{"compound": "Mg2ScSn", "space_group": "P4/mmm, No. 123", "method": "ML-DFT-r2SCAN", "ρλ along the worst axis [×10⁻¹⁶ Ω m²]": 19.5}
{"compound": "Ba3RuSi3", "space_group": "C2/m, No. 12", "method": "ML-DFT-r2SCAN", "66 component of the elastic stiffness tensor in Voigt notation [GPa]": 20.3}
{"compound": "Zr6Zn3InAu2", "space_group": "Cmmm, No. 65", "method": "ML-DFT-r2SCAN", "average volume per atom [Å^3/atom]": 19.5}
{"compound": "Si0.5Ge0.5/Al0.125Ga0.875As heterostructure on GaAs(001)", "method": "ML-HSE06+SOC", "predicted bandgap of Al0.125Ga0.875As [eV]": 1.40}